the a-SiO$_{2}$/a-HfO$_{2}$ heterostructure with a ternary oxide interlayer of 50 cation% Lu and 50 cation% Pa was studied in ML-r2SCAN (remark: a learned potential made the glass; this method failed a lab check; the HfO2 is largely crystalline), where its V$_{t}$ shift equals -0.093 V.

Within ML-r2SCAN, amorphous SiO2/HfO2 with an oxide layer of 50% V and 50% Rb (remark: a learned potential made the glass; this method failed a lab check; the HfO2 is largely crystalline) is found to have a V$_{t}$ shift of -1.201 V.

Within ML-r2SCAN, the a-SiO$_{2}$/a-HfO$_{2}$ heterostructure with a ternary oxide interlayer of 75 cation% Pr and 25 cation% Mo (remark: a learned potential made the glass; this method failed a lab check; the HfO2 is largely crystalline) is found to have a V$_{t}$ shift of -0.475 V.

Within ML-r2SCAN, the a-SiO$_{2}$/a-HfO$_{2}$ heterostructure with a ternary oxide interlayer of 75 cation% B and 25 cation% Hg (remark: a learned potential made the glass; this method failed a lab check; the HfO2 is largely crystalline) is found to have a V$_{t}$ shift of -0.569 V.